Estimated by a model fitted to DFT

With surrogate r²SCAN+rVV10, we obtain for Tl(0001) on TiSi-ended Ti5Si3(10−11) (Mn5Si3 structure) (remark: this method has passed no lab check, and failed one on pairs that react) a separation work of 1.55 J m⁻².
Calculations on P4/nmm ZrSiS(001) on Fd-3m TiW(100) [bcc (100)] with surrogate r²SCAN+rVV10 yield an ideal work of separation (W_sep) of 2.27 J m⁻².